Estimated by a model fitted to DFT

When CoAl(110) on LiYF4(112) (scheelite structure) is calculated with ML-r²SCAN+rVV10 (remark: this method failed a lab check: a work of adhesion's change between two substrates), the work of separation (WoS) is 0.54 J/m².

We ran ML-r²SCAN+rVV10 on P4/mbm RbAlF4(100) covered by P6_3/mmc Mg(10-10) (remark: this method failed a lab check: work of separation) and found that its work of interfacial separation is 0.5 J/m².

When P6/mmm CoSn(0001) covered by P4/mmm FePd(101) is calculated with ML-r²SCAN+rVV10, the work of interfacial separation is 3.94 J/m².

When I41/a BaWO4(112) on F-43m BN(110) is calculated with ML-r²SCAN+rVV10, the work of interfacial separation is 1.11 J/m².

We ran ML-r²SCAN+rVV10 on F-43m GaSb(100) on Fm-3m SrSe(100) and found that its work of interfacial separation is 0.61 J/m².

When I-42m Cu2HgGeS4(103) covered by P6_3/mmc Re(10-11) is calculated with ML-r²SCAN+rVV10 (remark: this method failed a lab check: work of separation), the work of interfacial separation is 3.01 J/m².

When Fm-3m CdF2(111) covered by R-3m Bi4Se3(0001) is calculated with ML-r²SCAN+rVV10 (remark: this method failed a lab check: work of separation), the work of interfacial separation is 0.41 J/m².

We ran ML-r²SCAN+rVV10 on P6_3mc GaN(11-20) covered by R-3c Al6Ge5(10-11) and found that its work of interfacial separation is 2.44 J/m².

When P4mm PbTiO3(100) covered by P6_3/mmc Ru(10-10) is calculated with ML-r²SCAN+rVV10 (remark: this method failed a lab check: work of separation), the work of interfacial separation is 2.14 J/m².

We ran ML-r²SCAN+rVV10 on Pm-3m K3AuO(110) covered by Pnma Ru2Si(010) (remark: this method failed a lab check: work of separation) and found that its work of interfacial separation is 0.71 J/m².

When R-3m RbSmO2(10-11) covered by Fm-3m ThGe(100) is calculated with ML-r²SCAN+rVV10 (remark: this method failed a lab check: work of separation), the work of interfacial separation is 0.78 J/m².

When Fm-3m Co2MnAl(100) covered by P4/mmm MnPt(001) is calculated with ML-r²SCAN+rVV10, the work of interfacial separation is 5.11 J/m².

We ran ML-r²SCAN+rVV10 on R-3m Pt2Te3(0001) covered by I4/mmm Pt2Si(101) and found that its work of interfacial separation is 1.63 J/m².

When I4/mcm Cr5B3(001) on I-42d ZnSiAs2(100) is calculated with ML-r²SCAN+rVV10 (remark: this method failed a lab check: work of separation), the work of interfacial separation is 3.15 J/m².

We ran ML-r²SCAN+rVV10 on Fm-3m Pd(111) on I4/mmm BaO2(001) (remark: this method failed a lab check: work of separation) and found that its work of interfacial separation is 0.91 J/m².

We ran ML-r²SCAN+rVV10 on P6_3/mmc AuSn(10-11) covered by P6_3/mmc Mg(10-10) and found that its work of interfacial separation is 1.92 J/m².